Surrogate-model predictions

Task: estimate the surrogate r2SCAN+rVV10 result for a film of Nd(0001) [P63/mmc] on SiO2(101) [P41212] (remark: this method failed a lab check: work of separation).
Answer: work per unit area to separate the interface into two free surfaces 2.77 J/m²

Task: estimate the surrogate r2SCAN+rVV10 result for a film of MnTe(10-10) [P63/mmc] on BiSe2(10-1) [C2/m].
Answer: work per unit area to separate the interface into two free surfaces 0.86 J/m²

Task: estimate the surrogate r2SCAN+rVV10 result for a film of Ta2C(0001) [P-3m1] on YCu5(10-10) [P6/mmm].
Answer: work per unit area to separate the interface into two free surfaces 3.75 J/m²

Q: What does surrogate r2SCAN+rVV10 give for a film of Pt3Si(11-1) [C2/m] on Sn(100) [I41/amd]?
A: The work per unit area to separate the interface into two free surfaces is 2.46 J/m².

Task: estimate the surrogate r2SCAN+rVV10 result for Pnma SrRuO3(010) on I-42m Cu2ZnGeSe4(001) (remark: this method failed a lab check: work of separation).
Answer: work per unit area to separate the interface into two free surfaces 1.3 J/m²

Q: What does surrogate r2SCAN+rVV10 give for a film of NiTe2(0001) [P-3m1] on SmRh(110) [Pm-3m]?
A: The work per unit area to separate the interface into two free surfaces is 1.89 J/m².

Q: What does surrogate r2SCAN+rVV10 give for Pm-3m HoTl(100) on I4/m Zr5Te4(100)?
A: The work per unit area to separate the interface into two free surfaces is 1.64 J/m².

Task: estimate the surrogate r2SCAN+rVV10 result for a film of TaB(010) [Cmcm] on CaSc2O4(100) [Pnma] (remark: this method failed a lab check: work of separation).
Answer: work per unit area to separate the interface into two free surfaces 1.66 J/m²

Task: estimate the surrogate r2SCAN+rVV10 result for P21/c Pd7Se2(100) on F-43m GaP(110) (remark: this method failed a lab check: work of separation).
Answer: work per unit area to separate the interface into two free surfaces 1.84 J/m²

Task: estimate the surrogate r2SCAN+rVV10 result for Pnma Pd3B(001) on Fddd Sc2Se3(001) (remark: this method failed a lab check: work of separation).
Answer: work per unit area to separate the interface into two free surfaces 1.3 J/m²

Task: estimate the surrogate r2SCAN+rVV10 result for a film of NiSi(001) [Pnma] on NbB(010) [Cmcm].
Answer: work per unit area to separate the interface into two free surfaces 4.21 J/m²

Task: estimate the surrogate r2SCAN+rVV10 result for a film of Pt2B(0001) [P63/mmc] on GaSb(110) [F-43m] (remark: this method failed a lab check: work of separation).
Answer: work per unit area to separate the interface into two free surfaces 2.07 J/m²

Task: estimate the surrogate r2SCAN+rVV10 result for a film of Mo5Ge3(101) [I4/mcm] on ScAl3(111) [Pm-3m].
Answer: work per unit area to separate the interface into two free surfaces 3.12 J/m²

Task: estimate the surrogate r2SCAN+rVV10 result for Al(111) on NbO(110) (niobium monoxide structure) (remark: this method has passed no lab check, and failed one on pairs that react).
Answer: reversible work per unit area to separate the interface into two free surfaces 2.93 J/m²

Task: estimate the surrogate r2SCAN+rVV10 result for Cu3Au(111) on a Sn-terminated SrSnO3(010) (orthorhombic perovskite structure) substrate (remark: this method failed a lab check: a work of adhesion's change between two substrates).
Answer: reversible work per unit area to separate the interface into two free surfaces 1.46 J/m²

Task: estimate the surrogate r2SCAN+rVV10 result for a film of Sb2TeSe2(0001) [R3m] on HfO2(110) [Pca21].
Answer: work per unit area to separate the interface into two free surfaces 0.51 J/m²